Estimates, from a fitted model

Columns: ML-estimated a lattice parameter [Å]; ML-estimated Debye θ [K]; ML-estimated highest optical phonon frequency [cm⁻¹]; ML-estimated formation enthalpy per atom [eV per atom]; ML-estimated thermal conductivity [W/(m K)]
Ca2C (R-3m) 5.11 368 380 -0.19 6.3
AuS2Gd (P4/nmm) 4.49 188 340 -1.41 1.68
Li0.0635Ga0.61Cu0.5715Ge0.38S2 (I-42d) 5.42 327 430 -0.69 2.11
YBi2O4F (P4/mmm) 3.88 316 590 -2.38 1.74
spinel Ni3O4 8.7 518 620 -1.12 11.4
EuAu0.08Cu0.92Bi (P6_3/mmc) 4.63 191 170 -0.60 2.01
Sc0.05Lu0.95AuSn (F-43m) 6.7 257 170 -0.84 3.78
Al0.9Ga0.1FeTeO6 (P312) 4.72 610 800 -1.94 9.0
K2NaBiF6 (Fm-3m) 8.8 276 460 -2.71 1.02
Mn0.65Ge0.214Ga0.856Bi1.99Te5 (P-3m1) 4.57 159 180 -0.30 0.78
Nb0.37Ti0.63S2 (P-3m1) 3.38 315 390 -1.35 4.78
Rb3AuSe2 (R-3c) 8.9 120 230 -1.07 0.83
Ge1.24Sb0.76Te1.3Se1.7 (R-3m) 4.06 198 210 -0.25 0.60
SmFe0.95Ru0.05AsO0.8F0.2 (P4/nmm) 3.98 307 480 -1.95 2.53
Nd2Hf0.11Zr1.89O7 (Fd-3m) 10.8 506 770 -3.82 1.83
Ga0.95Al0.05H3 (R-3c) 8.0 290 2500 0.14 3.97